Surrogate-model predictions

When one C atom in place of a host Ga atom paired with Li at an interstitial site at nearest-neighbour distance in wurtzite GaN (P63mc) is calculated with ML-estimated HSE06, the binding energy for E_F pinned at the valence band's top is 0.16 eV.